Machine-learning estimates, not calculations

Formula; Space group; Case; Theory; Remark; Result
2H-AlN; -; chlorine in place of one nitrogen atom paired with a nitrogen vacancy; surrogate HSE06; shallow levels aren't counted; -1/-2 thermodynamic level (from VBM) 5.6 eV
wurtzite ZnO; -; complex of a P_O substitution and a V_Zn vacancy; estimated HSE06; shallow levels aren't counted; +1/-1 level, VBM-referenced 1.83 eV
monoclinic Ga2O3; -; nearest-neighbor pair of a Ti_Ga substitution and a Fe atom occupying a Ga site; ML-HSE06; shallow levels aren't counted; energy of the +1/0 transition above the valence band top 3.28 eV
baddeleyite-type HfO2; -; W_Hf-Be_i pair; ML-estimated HSE06; shallow levels aren't counted; +2/+1 ionization level above the VBM 4.2 eV
zinc-blende AlAs; -; one Zn atom in place of a host Al atom and Fe at an interstitial site on neighbouring sites; surrogate HSE06; shallow levels aren't counted; energy of the +1/0 transition above the valence band top 0.56 eV
cubic BN; -; F_i interstitial beside a vacant boron site; ML-predicted HSE06; shallow levels aren't counted; transition level for +1/0 relative to the VBM 1.11 eV
2H-WS2; -; Na_W-Re_W pair; surrogate HSE06; shallow levels aren't counted; (0/-1) level measured from the valence band maximum 0.25 eV
crystalline InGaZnO4, with Ga and Zn ordered in rows; -; In at an interstitial site as a nearest neighbour of the Ta_Zn substitutional defect; ML-estimated HSE06; shallow levels aren't counted; +6/+4 ionization level above the VBM 1.76 eV
HfZrO4; Pc; Ta_Hf-Ta_Zr pair, an ordered alloy; estimated HSE06; shallow levels aren't counted; (-3/-4) level measured from the valence band maximum 5.38 eV
α-Al2O3; -; Re_Al substitution paired with substitutional zirconium on the aluminum sublattice; estimated HSE06; shallow levels aren't counted; ε(+2/+1) − E_V 3.91 eV
sinoite (Si2N2O); -; Hf_Si substitutional defect and the H_i defect on neighbouring sites; ML-HSE06; shallow levels aren't counted; thermodynamic +1/-1 level above the valence band 3.59 eV
zircon-type HfSiO4; -; Cl substituting for O paired with Ga in place of one Hf atom; ML-HSE06; shallow levels aren't counted; transition level for +1/0 relative to the VBM 0.52 eV
alpha-quartz SiO2; P3221; vacancy of O next to interstitial Na; ML-HSE06; shallow levels aren't counted; thermodynamic +3/+1 level above the valence band 1.65 eV
monoclinic ZrO2; -; substitutional Ni on the Zr sublattice beside a Cl atom occupying an O site; estimated HSE06; shallow levels aren't counted; E(0/-1) − E_VBM 1.51 eV
2H-WSe2; P63/mmc; K interstitial beside substitutional Be on the W sublattice; ML-estimated HSE06; shallow levels aren't counted; energy of the -1/-2 transition above the valence band top 0.81 eV
zinc-blende GaP; F-43m; Nb_Ga substitutional defect with the Ga vacancy as its nearest neighbour; estimated HSE06; shallow levels aren't counted; transition level above valence band (-1/-2) 1.43 eV
beta-Si3N4; -; Na on Si's site next to Na on Si's site; ML-estimated HSE06; shallow levels aren't counted; ε(+1/0) − E_V 0.39 eV
Si-I; -; Sn_Si-Mn_i complex; ML-predicted HSE06; shallow levels aren't counted; ε(+2/+1) − E_V 0.34 eV
diamond; -; Al atom occupying a C site paired with substitutional Cd on the C sublattice; estimated HSE06; shallow levels aren't counted; position of the +1/0 level above the VBM 1.12 eV
cuprite (Cu2O); -; sodium in place of one copper atom beside carbon substituting for oxygen; surrogate HSE06; shallow levels aren't counted; 0/-1 charge-state transition energy above the VBM 0.94 eV
cubic BAs; -; interstitial H beside Ca at a B site; ML-estimated HSE06; shallow levels aren't counted; thermodynamic +1/0 level above the valence band 0.07 eV
wurtzite BeO; -; substitutional B on the Be site as a nearest neighbour of the Y_Be substitutional defect; ML-estimated HSE06; shallow levels aren't counted; -3/-4 ionization level above the VBM 9.15 eV
wurtzite GaN; -; one Re atom in place of a host Ga atom paired with one As atom in place of a host Ga atom at nearest-neighbour distance; surrogate HSE06; shallow levels aren't counted; transition level above valence band (+4/+3) 0.67 eV
4H-SiC; P63mc; empty Si lattice site paired with one Bi atom in place of a host C atom at nearest-neighbour distance; estimated HSE06; shallow levels aren't counted; +2/+1 level, VBM-referenced 0.3 eV